Estimates, from a fitted model

Columns: ML-estimated bulk modulus [GPa]; ML-estimated total thermal conductivity [W/(m K)]; ML-estimated volume per atom [Å³]
copper silicide (Cu24Si136) = 99 17.4 17.79
N2O12W3 = 43.2 2.36 13.89
AsCRbSe = 13.5 1.23 29.0
SmW = 85 14.1 23.3
Fe3Si0.044N1.056 = 167 8.1 10.27
lanthanum rhodium antimonide (LaRh4Sb12) = 96 3.12 23.8
RuN2 = 339 74 8.64
silver sulfide (AgS2) = 59 9.1 19.64
Ba4Eu4Fe3O15Pt = 122 2.67 14.66
intermetallic YbIr2Pb2 = 110 15.6 21.4
Ti5.7I0.3AlSiC4 = 159 22.9 12.58
samarium erbium oxide (SmErO3) = 153 2.15 14.22
CuH4Br1.95N0.05O8 = 24.4 1.39 11.65
P12Ru4Sc = 177 7.8 14.90
Mn2NO = 139 13.3 10.28
K2MgO6Si2 = 72 2.35 13.57